Estimates for ideal, clean interfaces

P6/mmm TaB2(10-11) on P-62m TaN(10-11)
functional: ML-estimated r2SCAN+rVV10
interfacial work of separation: 2.96 J/m²

monoclinic CuAl(10-1) with an α-Ti3AlC2(0001) overlayer
functional: ML-estimated r2SCAN+rVV10
interfacial work of separation: 3.65 J/m²

cubic Mg2Sn(111) with a tetragonal Co2B(101) overlayer
functional: ML-estimated r2SCAN+rVV10
remark: this method failed a lab check: work of separation
interfacial work of separation: 1.75 J/m²

CuZn(110) on GeO2(100) (rutile structure)
functional: ML-estimated r2SCAN+rVV10
remark: this method failed a lab check: a work of adhesion's change between two substrates
interfacial work of separation: 1.19 J/m²

hexagonal CdS(10-10) with a tetragonal LaOF(001) overlayer
functional: ML-estimated r2SCAN+rVV10
interfacial work of separation: 0.71 J/m²

P4/nmm ZrSiSe(001) on P63/mmc Nd(0001)
functional: ML-estimated r2SCAN+rVV10
interfacial work of separation: 1.56 J/m²

trigonal SrMg2N2(0001) with an orthorhombic RuAs2(010) overlayer
functional: ML-estimated r2SCAN+rVV10
interfacial work of separation: 1.11 J/m²

orthorhombic TlF(001) with an orthorhombic KCuO2(110) overlayer
functional: ML-estimated r2SCAN+rVV10
interfacial work of separation: 0.42 J/m²

Fm-3m Cu(100) on Pm-3m NdHg(110)
functional: ML-estimated r2SCAN+rVV10
interfacial work of separation: 2.39 J/m²

I-42d MgSiAs2(001) on I-42m Cu2ZnSiTe4(001)
functional: ML-estimated r2SCAN+rVV10
interfacial work of separation: 0.82 J/m²

Fm-3m TbAs(100) on Pm-3m NdZn(100)
functional: ML-estimated r2SCAN+rVV10
interfacial work of separation: 2.1 J/m²

tetragonal LuVO4(110) with a bcc Na(100) overlayer
functional: ML-estimated r2SCAN+rVV10
remark: this method failed a lab check: work of separation
interfacial work of separation: 0.76 J/m²

tetragonal ZnGeP2(110) with a tetragonal Hf3Ge2(111) overlayer
functional: ML-estimated r2SCAN+rVV10
remark: this method failed a lab check: work of separation
interfacial work of separation: 2.84 J/m²

hexagonal CdSe(10-10) with an orthorhombic Co2Si(101) overlayer
functional: ML-estimated r2SCAN+rVV10
remark: this method failed a lab check: work of separation
interfacial work of separation: 1.82 J/m²

cubic MgAg(100) with a fcc Ag(110) overlayer
functional: ML-estimated r2SCAN+rVV10
interfacial work of separation: 2.09 J/m²

P4/mmm TaRu(110) on P6/mmm FeSn(10-10)
functional: ML-estimated r2SCAN+rVV10
interfacial work of separation: 3.19 J/m²

cubic LaRu2(111) with a hexagonal Tb(0001) overlayer
functional: ML-estimated r2SCAN+rVV10
interfacial work of separation: 2.99 J/m²

hexagonal La10Si8O3(10-10) with a B2 TbMg(111) overlayer
functional: ML-estimated r2SCAN+rVV10
interfacial work of separation: 1.69 J/m²

hexagonal Ti3Se4(10-10) with a hexagonal Ta5N6(10-10) overlayer
functional: ML-estimated r2SCAN+rVV10
interfacial work of separation: 2.54 J/m²

tetragonal BaCu2O2(112) with a cubic HfC(100) overlayer
functional: ML-estimated r2SCAN+rVV10
remark: this method failed a lab check: work of separation
interfacial work of separation: 1.45 J/m²

hexagonal Sc5Ge3(10-10) with a cubic Mo3Ga(110) overlayer
functional: ML-estimated r2SCAN+rVV10
interfacial work of separation: 3.95 J/m²

cubic V3Si(100) with an orthorhombic AuSn4(010) overlayer
functional: ML-estimated r2SCAN+rVV10
interfacial work of separation: 2.56 J/m²

tetragonal Y2BiO2(103) with a hexagonal AuSn(10-11) overlayer
functional: ML-estimated r2SCAN+rVV10
interfacial work of separation: 1.12 J/m²

oP10-CrB4(101) with a hexagonal CrSb(10-10) overlayer
functional: ML-estimated r2SCAN+rVV10
interfacial work of separation: 2.1 J/m²